Ti3PdO (Immm); ML-DFT-r2SCAN; shear modulus G 68 GPa
Rb3Tl3Si3P12O37 (P-1); ML-DFT-r2SCAN; shear modulus G 17 GPa
Ca-Mg-Ir-Al compound Ca2MgIr2Al (Ibam); ML-DFT-r2SCAN; shear modulus G 33 GPa
hafnium nitride (Hf6N) (P-31m); ML-DFT-r2SCAN; shear modulus G 75 GPa